# Estimates from a network trained on simulations for materials that may not exist (not calculations)

We ran ML-r2SCAN+rVV10 on rhombohedral As12H26S2 in R3c and found that its predicted band gap is 3.1 eV.

When the IrMg–a-HfO2 interface is calculated with ML-r2SCAN (remark: a learned potential made the glass; this method failed a lab check), the effective work function is 3.5 eV.

When the (10-11) facet of trigonal Al2CdGe2O8 in P-3 (from the bulk band edges) is calculated with ML-r2SCAN, the IP is 8.5 eV.

We ran ML-r2SCAN+rVV10 on monoclinic CdCo3Mg7Te11 in Cc (absolute temperature 300 K) and found that its κ_L (isotopically pure) is 5 W/m-K.

We ran ML-r2SCAN on tetragonal Ba2Nb5O12V3 in P-4m2 and found that its bulk elastic modulus is 195 GPa.

When BiInSn6Te8 in Fm-3m is calculated with ML-r2SCAN+rVV10, the ħω_p is 1.8 eV.

When tetragonal zirconium trialuminide (001)/cubic niobium monoxide (100) is calculated with ML-r2SCAN+rVV10 (remark: this method failed a lab check), the ideal work of separation (W_sep) is 3.5 J m-2.

When hexagonal Co7Ge4 in P-6m2 is calculated with ML-r2SCAN, the bulk resistivity at room temperature is 65 μΩ-cm.